Values estimated by a neural network for known or invented materials.

| Compound | Symmetry | Theory | Static relative permittivity |
|---|---|---|---|
| MgBe2SeS2 | Imm2 | ML-r²SCAN | 7.2 |
| SmVO4 | I41/amd | ML-r²SCAN | 11.0 |
| SrCa(CO3)2 | P-31c | ML-r²SCAN+U, with HSE06's ε∞ | 7.6 |
| bismuth titanate | R-3 | ML-r²SCAN+U, with HSE06's ε∞ | 100 |
| Cu3MgFe8O16 | P-4m2 | ML-r²SCAN+U, with HSE06's ε∞ | 16.5 |
| K3Li3Fe4O9 | R3m | ML-HSE06 | 11.1 |
| Sr(OH)I·4H2O | P-1 | ML-r²SCAN and r²SCAN+rVV10 | 6.6 |
| K2Gd2RuBr2O5 | Pc | ML-r²SCAN+rVV10 and HSE06 | 11.2 |
| CsK2Dy(PO4)2 | P-3m1 | ML-r²SCAN | 9.2 |
| MgSb2Se2S2 | C2/m | ML-r²SCAN and r²SCAN+rVV10 | 27.1 |
| Mg4Si3Ge3S16 | P212121 | ML-r²SCAN0 | 7.0 |
| Mg2TeSe | I-42d | ML-r²SCAN and r²SCAN+rVV10 | 7.1 |
| RbErS2 | R-3m | ML-r²SCAN and r²SCAN+rVV10 | 10.8 |
| SrLa2CoO6 | P21 | ML-r²SCAN+U and HSE06 | 21.1 |
| NdAgOTe | P4/nmm | ML-r²SCAN | 18.9 |
| Na4IrO5 | I4 | ML-PBE0 | 10.2 |
| scheelite calcium tungstate | - | ML-r²SCAN0 | 9.8 |
| Zn4Ta2O9 | P-3c1 | ML-r²SCAN+U and HSE06 | 19.4 |
| KCd4V3O12 | Cc | ML-r²SCAN | 11.9 |
| cubic perovskite bismuth ferrite | - | ML-r²SCAN+U and HSE06 | 136 |
| Sr2CrO5 | C2/m | ML-r²SCAN | 9.8 |
| CuZn2AsS4 | I-42m | ML-r²SCAN | 12.6 |
| Na2PdF4 | I422 | ML-r²SCAN | 4.85 |
| Cr2Bi2O9 | P21/c | ML-r²SCAN | 23.2 |
| C12H12N4O2S | P-1 | ML-r²SCAN+U and HSE06 | 4.15 |
| Ag2HgI4 | I-4 | ML-r²SCAN and r²SCAN+rVV10 | 8.7 |
| RaLu2F8 | C2/m | ML-r²SCAN | 9.8 |
| RbAuTe | Pmma | ML-r²SCAN and r²SCAN+rVV10 | 8.8 |
| CH8BLiN2O | C2/c | ML-r²SCAN+rVV10 and HSE06 | 3.80 |
| lead(II) oxide | Fm-3m | ML-r²SCAN | 105 |
| Ba5La8Zn4O21 | I4/m | ML-r²SCAN and HSE06 | 26.4 |
| K3Li(SeO4)2 | P-3m1 | ML-r²SCAN | 9.2 |